| Compound | Space group | Theory | Spin-splitting coefficient α_CB [eV Å] |
|---|---|---|---|
| BiAc4KO8 | Cmmm, No. 65 | ML-r2SCAN+SOC | 0.000 |
| Co2ZnO3 | Pmm2, No. 25 | ML-r2SCAN+SOC | 0.053 |
| HgCu2Br4 | I-42m, No. 121 | ML-r2SCAN+SOC | 0.128 |
| Mg2Po8As6Pb3 | P3, No. 143 | ML-r2SCAN+SOC | 0.986 |
| LiI | Fm-3m | ML-r2SCAN+SOC | 0.000 |
| Na3AlIn2H6F14 | Pnma | ML-r2SCAN+SOC | 0.000 |
| Sn3Te2I2 | P2/c, No. 13 | ML-r2SCAN+SOC | 0.000 |
| TlSbGeS3 | P21/m, No. 11 | ML-r2SCAN+SOC | 0.000 |
| HgBeRb3CsF8 | P-3m1, No. 164 | ML-r2SCAN+SOC | 0.000 |
| CsZr2Br9 | P2/c | ML-r2SCAN+SOC | 0.000 |
| Al7TbLa2Ac6O24 | Pm-3m, No. 221 | ML-r2SCAN+SOC | 0.000 |
| InAg3Rb2O4 | Pnnm, No. 58 | ML-r2SCAN+SOC | 0.000 |
| Cs2AgGaF6 | Fm-3m | ML-r2SCAN+SOC | 0.000 |
| K2PbO3 | P63/mmc | ML-r2SCAN+SOC | 0.000 |
| Sr4BHN4 | Cmcm, No. 63 | ML-r2SCAN+SOC | 0.000 |
| K3As5O9 | P31m | ML-r2SCAN+SOC | 0.077 |
| K2PtCl6O18 | R-3, No. 148 | ML-r2SCAN+SOC | 0.000 |
| V2Cd2SrO8 | R-3, No. 148 | ML-r2SCAN+SOC | 0.000 |
| KLiCaCl4 | P21/m | ML-r2SCAN+SOC | 0.000 |
| C15H19NO2Te | R-3 | ML-r2SCAN+SOC | 0.000 |
| Sc3TlS5 | P31c, No. 159 | ML-r2SCAN+SOC | 0.093 |
| Hf2Bi2O5S2 | I4/mmm, No. 139 | ML-r2SCAN+SOC | 0.000 |
| LiAg3S2 | R-3m, No. 166 | ML-r2SCAN+SOC | 0.000 |
| WLuO4Br | P4/nmm, No. 129 | ML-r2SCAN+SOC | 0.000 |
| NbLiO3 | Pnma, No. 62 | ML-r2SCAN+SOC | 0.000 |
| InSeO3Cl | Pbca, No. 61 | ML-r2SCAN+SOC | 0.000 |
| Ag3Nb2IF18 | R-3, No. 148 | ML-r2SCAN+SOC | 0.000 |
| NaXe3F12As | P21, No. 4 | ML-r2SCAN+SOC | 0.077 |
| BiAg3La2Ca3F18 | P-1, No. 2 | ML-r2SCAN+SOC | 0.000 |
| AlKPo2 | P63/mmc, No. 194 | ML-r2SCAN+SOC | 0.000 |
| InIr2Ta2Sb | P-4m2, No. 115 | ML-r2SCAN+SOC | 0.097 |
| YSeF | C2/m, No. 12 | ML-r2SCAN+SOC | 0.000 |